Estimated by a model fitted to DFT

estimated HSE06 gives Sc on Al's site next to interstitial C in wurtzite AlN in P63mc an E_bind (isolated defects minus complex) for Sc_Al (q = 0) + C_i (q = +2) → (Sc_Al–C_i) (q = +2) of 0.38 eV.
surrogate HSE06 gives the W–C complex (W_Hf–C_O) in m-HfO2 an E_bind (isolated defects minus complex) for C_O (q = -2) + W_Hf (q = -1) → (C_O–W_Hf) (q = -3) of -0.04 eV.
ML-HSE06 gives the O–Mn complex (O_i–Mn_i) in Si an E_bind (isolated defects minus complex) for Mn_i (q = +2) + O_i (q = 0) → (Mn_i–O_i) (q = +2) of 0.62 eV.
ML-predicted HSE06 predicts that O on N's site next to interstitial vanadium (V, which isn't a vacancy) in wurtzite GaN in P63mc has an E_bind (isolated defects minus complex) for O_N (q = +1) + vanadium_i (q = +1) → (O_N–vanadium_i) (q = +2) of -0.42 eV.